Dy3AlB4 (Pmmm)
functional: ML-r²SCAN
Debye sound velocity v_D: 3.88 km/s

Ca2Pt3AgSn4 (P-4m2)
functional: ML-r²SCAN
Debye sound velocity v_D: 1.58 km/s

Li4Cu4OCl10 (C2/c)
functional: ML-r²SCAN
Debye sound velocity v_D: 2.25 km/s

Ta3S4 (C2/m)
functional: ML-r²SCAN
Debye sound velocity v_D: 3.12 km/s

Ba2Si3 (I-4)
functional: ML-r²SCAN
Debye sound velocity v_D: 2.74 km/s

FrMgSb (Pnma)
functional: ML-r²SCAN+rVV10
Debye sound velocity v_D: 1.77 km/s

YCrMo2O8 (P2/c)
functional: ML-r²SCAN+U
Debye sound velocity v_D: 3.91 km/s

Y2Sc2B3Mo4C3 (C2/m)
functional: ML-r²SCAN
Debye sound velocity v_D: 4.53 km/s

Ba2Ni4PdAs3 (P-4m2)
functional: ML-r²SCAN
Debye sound velocity v_D: 2.32 km/s

LaCoRhSn (F-43m)
functional: ML-r²SCAN
Debye sound velocity v_D: 2.30 km/s

SnBi6Sb2Se (C2)
functional: ML-r²SCAN+rVV10
Debye sound velocity v_D: 1.57 km/s

Sr3AlCuP5 (Fddd)
functional: ML-r²SCAN+rVV10
Debye sound velocity v_D: 3.44 km/s

Mo2Ni5Pt2 (C2/m)
functional: ML-r²SCAN
Debye sound velocity v_D: 3.19 km/s

MnAlF5 (C2/c)
functional: ML-r²SCAN+U
Debye sound velocity v_D: 3.87 km/s

Zr4VAl3 (P4/mmm)
functional: ML-r²SCAN
Debye sound velocity v_D: 3.21 km/s

Mo3Ru4Al (P-31m)
functional: ML-r²SCAN
Debye sound velocity v_D: 3.72 km/s

Ac4SbS3 (P63/mmc)
functional: ML-r²SCAN
Debye sound velocity v_D: 2.41 km/s

spinel CdSc2S4
functional: ML-r²SCAN
Debye sound velocity v_D: 3.13 km/s

SrPd6Si4 (P-6m2)
functional: ML-r²SCAN
Debye sound velocity v_D: 2.84 km/s

ScCuPtAl (F-43m)
functional: ML-r²SCAN
Debye sound velocity v_D: 2.44 km/s

Yb2Zn3RhF4 (P4/mbm)
functional: ML-r²SCAN
Debye sound velocity v_D: 2.32 km/s

LiTbGeS4 (I-42d)
functional: ML-r²SCAN+rVV10
Debye sound velocity v_D: 2.73 km/s

SrLa2PtO6 (P21/c)
functional: ML-r²SCAN
Debye sound velocity v_D: 2.76 km/s

Ti4WPt5 (P4/mmm)
functional: ML-r²SCAN
Debye sound velocity v_D: 3.10 km/s